Estimates for ideal, clean interfaces

estimated r²SCAN+rVV10 gives cubic CdS (100) on an orthorhombic Ba₂PdF₆ (100) substrate a separation work of 0.7 J m⁻².
estimated r²SCAN+rVV10 predicts that L12 ThRh₃ (111) on a hexagonal Co (0001) substrate has a separation work of 3.7 J m⁻².
estimated r²SCAN+rVV10 gives Ca(111) on Si-ended La2SiO5(010) (X1 oxyorthosilicate structure) (remark: this method failed a lab check: a work of adhesion's change between two substrates) an ideal work of separation (W_sep) of 1 J m⁻².
estimated r²SCAN+rVV10 predicts that B2 NdZn (100) on a tetragonal BaO₂ (001) substrate (remark: this method failed a lab check: work of separation) has a separation work of 5.3 J m⁻².